Estimates, from a fitted model

Table. ML-estimated volume per atom [Å³ per atom].
V4GaO8 | 10.09
Pbcn BaMgI4 | 40.5
Eu4Sb6Ru7 | 21.3
Eu2GeCl2O3 | 19.19
Cs3Re7BCl20 | 26.9
Ba2Sb2S0.06Co3O1.94 | 20.0
K2Li3Ag5Ge6C4 | 22.6
P2_1/c EuVF5 | 14.33
Li6PH9SBrO4 | 11.29
LaGaTeSe6 | 27.4
CrAgF6 | 13.50
NbSn3H4N2Cl4 | 18.96
TlFeCl0.1I2.9 | 34.9
Ca2Ni7F18 | 11.62
Pm-3m FeCo0.85C0.15 | 11.10
Pnma K0.08Rb1.92CrH2Cl5O | 22.2
P4/mmm TmSb2IO4 | 17.51
KFeAsO4F | 14.17
CsP3O8 | 15.44
Sr2ZnO3 | 14.95
CuAsC3ClO3 | 18.27
CoNiRh2 | 12.59